Predictions of a model fitted to DFT for known or invented materials (not first-principles results).

Ca3CoRhO6 (C2/c); ML-r²SCAN+U and HSE06; static dielectric constant 15.6
GaAsP2 (R3m); ML-r²SCAN and r²SCAN+rVV10; static dielectric constant 11.0
In2Ca5Sr3O11 (F-43m); ML-r2SCAN meta-GGA; static dielectric constant 11.3
CaMg(AsO4)F (C2/c); ML-r²SCAN and HSE06; static dielectric constant 11.3
AlMgBO4 (Imma); ML-r²SCANh; static dielectric constant 8.5
Ca3GeS4 (Pm); ML-r²SCAN and r²SCAN+rVV10; static dielectric constant 20.8
MnMg2Si2O8 (Pmn2_1); ML-r²SCAN+U, with HSE06's ε∞; static dielectric constant 7.6
Pt4Zr3Sb4 (I-42m); ML-r2SCAN meta-GGA; static dielectric constant 18.8
CsTaAs2 (P2/c); ML-r2SCAN meta-GGA; static dielectric constant 16.4
IrP3 (Pnma); ML-r2SCAN meta-GGA; static dielectric constant 19.4
Li2MnF5 (C2/c); ML-r²SCAN+U and HSE06; static dielectric constant 7.5
AlGaNa2Se4 (I-4); ML-r²SCAN and r²SCAN+rVV10; static dielectric constant 8.3